Estimates, from a fitted model

For each compound: ML-estimated volume per atom [Å³]; ML-estimated thermal conductivity κ [W/(m K)]; ML-estimated melting point [kelvins]; ML-estimated formation enthalpy [eV/atom]
GdCd2Ga3O8 = 12.85 4.11 1761 -2.27
Tb2Au5I21 = 39.3 0.433 612 -0.48
Zr2Sb2Se8SB2F12 = 20.6 0.85 628 -1.94
Pnma Ba5B3ClO9 = 17.14 1.61 1663 -3.08
P-3m1 Ba2Cr7Ga2Mn2O22Sn2 = 11.69 2.66 1847 -2.41
LaAg0.4Cu0.6Se2 = 23.9 0.83 1480 -1.51
P2_1/c RbAuN4O12 = 14.40 1.41 446 -0.43
C2/c LiScGe2O6 = 11.82 5.4 1680 -2.56